A fitted model's guesses for known or invented materials (not simulated directly):

With ML-r2SCAN meta-GGA, we obtain for YPb3 in contact with AlN (0001) an interface energy per unit area of 1.2 J/m².
With ML-r2SCAN meta-GGA, we obtain for IrTe2 in contact with Si (110) an interface energy per unit area of 0.3 J/m².
Calculations on TiSi in contact with AlN (000-1) with ML-r2SCAN meta-GGA yield an interface energy per unit area of 2.3 J/m².
Calculations on BeCo in contact with diamond (110) with ML-r2SCAN meta-GGA yield an interface energy per unit area of 3.7 J/m².
Calculations on TiNi2Ga on GaN(000-1) with ML-r2SCAN meta-GGA yield an interface energy per unit area of 0.9 J/m².
Calculations on Be4B on AlP(001) with ML-r2SCAN meta-GGA yield an interface energy per unit area of 1.4 J/m².
With ML-r2SCAN meta-GGA, we obtain for WC in contact with Cd2SeTe (110) an interface energy per unit area of 2.5 J/m².
With ML-r2SCAN meta-GGA, we obtain for Mg in contact with In2AsP (001) an interface energy per unit area of -0.4 J/m².